Estimated by a model fitted to DFT

Hf(0001) on CaWO4(001) (scheelite structure) by surrogate r2SCAN+rVV10 (remark: this method failed a lab check: a work of adhesion's change between two substrates) → work of separation 2.2 J m-2
RbHoO2(10-14) [R-3m] covered by Mo3B2(201) [P4/mbm] by surrogate r2SCAN+rVV10 (remark: this method failed a lab check: work of separation) → work of separation 1.2 J m-2
HfIr3(110) [Pm-3m] covered by TiW(110) [Fd-3m] [bcc (110)] by surrogate r2SCAN+rVV10 → work of separation 6 J m-2
Ga2O3(01-12) [R-3c] covered by Cs2ZrCl6(100) [Fm-3m] by surrogate r2SCAN+rVV10 → work of separation 0.3 J m-2